Surrogate-model predictions

{"compound": "Pm-3m YAg(110) on Pm-3n Mo3Ge(100)", "method": "ML-r2SCAN+rVV10", "work of interfacial separation [J/m2]": 2.97}
{"compound": "cubic Mo3Si(110)/orthorhombic AlGaN2(100) [wurtzite (11-20)]", "method": "ML-r2SCAN+rVV10", "remark": "this method failed a lab check: work of separation", "work of interfacial separation [J/m2]": 3.25}
{"compound": "Pm-3m PrHg(110) on Pnnm RuSb2(110)", "method": "ML-r2SCAN+rVV10", "remark": "this method failed a lab check: work of separation", "work of interfacial separation [J/m2]": 1.77}
{"compound": "hexagonal Hf(0001)/hexagonal CaAgAs(10-10)", "method": "ML-r2SCAN+rVV10", "remark": "this method failed a lab check: work of separation", "work of interfacial separation [J/m2]": 2.89}
{"compound": "face-centered cubic Au(110)/L12 Ni3Si(100)", "method": "ML-r2SCAN+rVV10", "work of interfacial separation [J/m2]": 3.15}
{"compound": "hexagonal MoN(11-20)/hexagonal AuSn(0001)", "method": "ML-r2SCAN+rVV10", "work of interfacial separation [J/m2]": 2.21}
{"compound": "α-GaF3(01-12)/tetragonal LiOH(001)", "method": "ML-r2SCAN+rVV10", "work of interfacial separation [J/m2]": 0.3}
{"compound": "rhombohedral LiCoO2(0001)/hexagonal perovskite Ba5Nb4O15(0001)", "method": "ML-r2SCAN+rVV10", "work of interfacial separation [J/m2]": 1.92}
{"compound": "film of Rh(111) on MoSi2(101)", "method": "ML-r2SCAN+rVV10", "remark": "this method has passed no lab check, and failed one on pairs that react", "work of separation (WoS) [J/m2]": 4.68}
{"compound": "film of Ca(001) on Nb-ended NbB2(0001)", "method": "ML-r2SCAN+rVV10", "remark": "this method has passed no lab check, and failed one on pairs that react", "work of separation (WoS) [J/m2]": 2.03}
{"compound": "hexagonal YSi2(10-10)/anosovite-type Ta3N5(001)", "method": "ML-r2SCAN+rVV10", "remark": "this method failed a lab check: work of separation", "work of interfacial separation [J/m2]": 1.46}
{"compound": "CrSi2-type NbGe2(10-10)/scheelite-type CaZnF4(101)", "method": "ML-r2SCAN+rVV10", "remark": "this method failed a lab check: work of separation", "work of interfacial separation [J/m2]": 1.45}
{"compound": "hexagonal Nb2GaC(0001)/cubic Rb2Se(111)", "method": "ML-r2SCAN+rVV10", "remark": "this method failed a lab check: work of separation", "work of interfacial separation [J/m2]": 0.76}
{"compound": "P4/nmm WO3(001) on Fm-3m HfO2(110)", "method": "ML-r2SCAN+rVV10", "work of interfacial separation [J/m2]": 0.65}
{"compound": "cubic TiC(100)/anti-K2NiF4-type Ca4P2O(110)", "method": "ML-r2SCAN+rVV10", "remark": "this method failed a lab check: work of separation", "work of interfacial separation [J/m2]": 0.59}
{"compound": "cubic SrO(100)/orthorhombic LaAsTe(101)", "method": "ML-r2SCAN+rVV10", "work of interfacial separation [J/m2]": 0.73}
{"compound": "cubic LaPd3(110)/cubic Lu2Ti2O7(110)", "method": "ML-r2SCAN+rVV10", "remark": "this method failed a lab check: work of separation", "work of interfacial separation [J/m2]": 1.4}
{"compound": "cubic TaIr3(111)/AlB2-type ThNi2(10-10)", "method": "ML-r2SCAN+rVV10", "work of interfacial separation [J/m2]": 4.35}
{"compound": "tetragonal Sr2Nb5O9(001)/tetragonal Zr2Si(001)", "method": "ML-r2SCAN+rVV10", "work of interfacial separation [J/m2]": 2.82}
{"compound": "orthorhombic HfSi(210)/monoclinic TaON(100)", "method": "ML-r2SCAN+rVV10", "remark": "this method failed a lab check: work of separation", "work of interfacial separation [J/m2]": 1.89}
{"compound": "hexagonal Co(10-11)/tetragonal Ti5Te4(110)", "method": "ML-r2SCAN+rVV10", "work of interfacial separation [J/m2]": 2.1}
{"compound": "tetragonal Mo2N(100)/WC-type ZrTe(11-20)", "method": "ML-r2SCAN+rVV10", "work of interfacial separation [J/m2]": 2.05}
{"compound": "tetragonal TiH2(112)/orthorhombic Pd3B(001)", "method": "ML-r2SCAN+rVV10", "work of interfacial separation [J/m2]": 2.88}
{"compound": "monoclinic Nb6C5(021)/rutile-type IrO2(110)", "method": "ML-r2SCAN+rVV10", "work of interfacial separation [J/m2]": 3.66}